Properties predicted by machine learning for known or invented materials.

compound & method & electron Schottky barrier [eV] \\
\hline
CoAl(110)/Ca-terminated orthorhombic perovskite-structured CaZrO$_{3}$(010) & ML-r2SCAN+rVV10 with HSE06 band edges & 1.9 \\